# A fitted model's guesses (not simulated directly)

| Compound | Theory | Interface energy [J/m²] |
|---|---|---|
| Ca₂N/GaAs(100) Schottky junction | ML-DFT (r2SCAN) | -0.65 |
| Mg2Er on ZnSe(001) | ML-DFT (r2SCAN) | -1.47 |
| MgAu/ZnO(0001) Schottky junction | ML-DFT (r2SCAN) | -2.05 |
| RhO₂/Cd₂SeTe(001) Schottky junction | ML-DFT (r2SCAN) | -0.34 |
| Pd2Ga on InGaP2(001) | ML-DFT (r2SCAN) | 0.76 |
| HfRh₃/O-terminated diamond(100) Schottky junction | ML-DFT (r2SCAN) | -2.69 |
| NbNi3 on InAlP2(001) | ML-DFT (r2SCAN) | 0.45 |
| TaSi₂/ZnO(101̄0) Schottky junction | ML-DFT (r2SCAN) | 1.26 |